Q: What does ML-r2SCAN+rVV10 with HSE06 band edges give for B_Si in monoclinic SiSe₂ in P2₁/c (remark: further charges may be stable)?
A: The transition level above valence band (0/-1) is 1.00 eV.

Task: estimate the ML-r2SCAN with HSE06 band edges result for N on Te's site in Ag6W3O8(TeO3)4 in C2/c (remark: further charges may be stable).
Answer: transition level above valence band (0/-1) 1.16 eV

Task: estimate the ML-hybrid DFT (HSE06) result for Si_Sb in cubic yttrium copper antimonide Y₃Cu₃Sb₄ in I4̄3d (remark: further charges may be stable).
Answer: transition level above valence band (0/-1) 0.00 eV

Task: estimate the ML-r2SCAN+rVV10 with HSE06 band edges result for Li on Be's site in Be5NiTe6 in P42/mmc (remark: further charges may be stable).
Answer: transition level above valence band (0/-1) 0.13 eV

Task: estimate the ML-r2SCAN+rVV10 with HSE06 band edges result for V_Y in monoclinic barium yttrium hafnium sulfide BaY₂Hf₄S₁₂ in C2/m (remark: further charges may be stable).
Answer: transition level above valence band (0/-1) 0.73 eV

Task: estimate the ML-r2SCAN with HSE06 band edges result for Zn_O in monoclinic calcium actinium aluminum oxide Ca₆Ac₂Al₄O₁₅ in C2 (remark: further charges may be stable).
Answer: transition level above valence band (0/-1) 4.41 eV

Task: estimate the ML-r2SCAN with HSE06 band edges result for Hᵢ in monoclinic TaON in P2₁/c (remark: further charges may be stable).
Answer: transition level above valence band (0/-1) 3.07 eV

Q: What does ML-hybrid DFT (HSE06) give for V_O in monoclinic S₃SmO₃ in C2/m (remark: further charges may be stable; 4f levels left out)?
A: The transition level above valence band (0/-1) is 2.17 eV.

Task: estimate the ML-r2SCAN with HSE06 band edges result for V_Tl in trigonal thallium bismuth chromium oxide TlBiCr₂O₈ in P3̄ (remark: further charges may be stable).
Answer: transition level above valence band (0/-1) 0.82 eV

Q: What does ML-hybrid DFT (HSE06) give for Ni_In in monoclinic barium indium oxide BaIn₂O₄ in P2₁/m (remark: further charges may be stable)?
A: The transition level above valence band (0/-1) is 1.62 eV.

Q: What does ML-r2SCAN with HSE06 band edges give for Nb_Sb in orthorhombic Ba₄TlSbO₈ in Cmmm (remark: further charges may be stable)?
A: The transition level above valence band (0/-1) is 3.16 eV.

Task: estimate the ML-r2SCAN with HSE06 band edges result for Li_Hg in tetragonal mercury beryllium selenide HgBeSe₂ in I4̄2d (remark: further charges may be stable).
Answer: transition level above valence band (0/-1) 0.05 eV

Task: estimate the ML-r2SCAN with HSE06 band edges result for Ge_N in orthorhombic magnesium vanadium nitride Mg₂VN₃ in Cmc2₁ (remark: further charges may be stable).
Answer: transition level above valence band (0/-1) 2.12 eV

Task: estimate the ML-DD-RSH-CAM result for Hᵢ in orthorhombic NaC₆F₅ in Cmcm (remark: further charges may be stable).
Answer: transition level above valence band (0/-1) 4.88 eV

Task: estimate the ML-PBE0 result for B_Mg in cubic radium magnesium plutonium oxide Ra₂MgPuO₆ in Fm3̄m (remark: further charges may be stable).
Answer: transition level above valence band (0/-1) 3.09 eV

Task: estimate the ML-hybrid DFT (HSE06) result for Al_Ge in orthorhombic GeS in Pnma (remark: further charges may be stable).
Answer: transition level above valence band (0/-1) 1.04 eV

Q: What does ML-r2SCAN with HSE06 band edges give for Oᵢ in triclinic potassium sodium niobium oxide KNa₄NbO₅ in P1̄ (remark: further charges may be stable)?
A: The transition level above valence band (0/-1) is 2.38 eV.

Q: What does ML-r2SCAN with HSE06 band edges give for C_P in orthorhombic Cd₂GeP₄ in Pnma (remark: further charges may be stable)?
A: The transition level above valence band (0/-1) is 0.04 eV.

Q: What does ML-r2SCAN with HSE06 band edges give for C on S's site in SrGaAlS4 in P4/nbm (remark: further charges may be stable)?
A: The transition level above valence band (0/-1) is 2.19 eV.

Task: estimate the ML-hybrid DFT (HSE06) result for N_S in orthorhombic Ge₄Bi₂As₂S₇O₇ in Pna2₁ (remark: further charges may be stable).
Answer: transition level above valence band (0/-1) 0.98 eV

Task: estimate the ML-r2SCAN with HSE06 band edges result for N_Se in monoclinic Al₂Cu₂TeSe₃ in C2 (remark: further charges may be stable).
Answer: transition level above valence band (0/-1) 0.13 eV

Q: What does ML-DD-RSH-CAM give for Al on Ge's site in Ge2TeSe in R3m (remark: further charges may be stable)?
A: The transition level above valence band (0/-1) is 0.07 eV.

Task: estimate the ML-r2SCAN with HSE06 band edges result for Mg_Se in orthorhombic AgMg₇AsSe₁₀ in P2₁2₁2₁ (remark: further charges may be stable).
Answer: transition level above valence band (0/-1) 1.51 eV

Task: estimate the ML-r2SCAN with HSE06 band edges result for F_O in rhombohedral potassium erbium oxide KErO₂ in R3̄m (remark: further charges may be stable; 4f levels left out).
Answer: transition level above valence band (0/-1) 5.65 eV